β-Al0.25In0.25Ga1.5O3/β-Ga0.5Al1.5O3 (substrate: β-Al1.25Ga0.75O3(010)); an ML model of a dielectric-dependent hybrid+SOC (remark: this method failed a lab check); CBO (β-Al1.5Ga0.5O3 relative to β-Al0.25In0.25Ga1.5O3) 1.7 eV